# Predictions of a model fitted to DFT for known or invented materials

Calculations on Zr on Y's site in KY3F10 [Fm-3m] with ML-r2SCAN with HSE06 band edges (remark: further charges may be stable) yield a transition level above valence band (+1/0) of 7.3 eV. With ML-r2SCAN, we obtain for amorphous Nb35B41Co18Cr6 (remark: a learned potential made the glass) a formation energy of -0.3 eV/atom. Calculations on La3ScAu5 [P63/mcm, #193] with ML-r2SCAN yield a bulk modulus of 79 GPa. Calculations on Ni (111)/CoSi (110) with ML-r2SCAN+rVV10 (remark: this method failed a lab check) yield a work of separation of 3.9 J/m². With ML-r2SCAN+rVV10, we obtain for ordered BaGe2Te1.5Se3.5 [P4/nmm, #129] a formation energy of -0.8 eV/atom. Calculations on the point defect v(Ac)^{0} in AcVO4 [I41/amd, #141] (actinium chemical potential at its upper limit) with ML-r2SCAN yield a formation energy of 15.3 eV. Calculations on the (101) surface of SrSi2 [P42/m] (from the bulk band edges) with ML-r2SCAN+rVV10 yield an ionization potential of 3.6 eV. Calculations on the (114) surface of FeSn2Pt5 [I4/mmm, #139] with ML-r2SCAN yield an adsorption energy of NH3 by r2SCAN of -1.0 eV. With ML-r2SCAN, we obtain for a dilute Ge solute in Ca [P63/mmc] a heat of solution from its element of -1.0 eV. Calculations on a neutral B vacancy in ZrFeB4 [Pbam] (B-rich) with ML-r2SCAN yield a formation energy of 1.4 eV. Calculations on the (102) surface of Li3CuAt4 [I-42m, #121] with ML-r2SCAN+rVV10 yield an ionization potential of 5.4 eV. Calculations on single-layer BiOCl in contact with Al (110) with ML-r2SCAN+rVV10 with HSE06 band edges (remark: this method failed a lab check) yield an electron barrier of -0.4 eV. With ML-r2SCAN, we obtain for CaVAs2 [P2/m, #10] a plasma frequency of 2.0 eV. With ML-r2SCANh, we obtain for LuAl8Ga7Hg3As8P14 [P1, #1] (remark: without LO-TO splitting) a highest zone-center phonon of 440 cm-1. Calculations on Cu (111)/LaInO3 (100) with ML-r2SCAN+rVV10 (remark: this method failed a lab check) yield a work of separation of 1.4 J/m². With ML-r2SCAN, we obtain for a-HfSiO4 with a HfLu overlayer (remark: a learned potential made the glass) a unrelaxed work of separation of 3.1 J/m².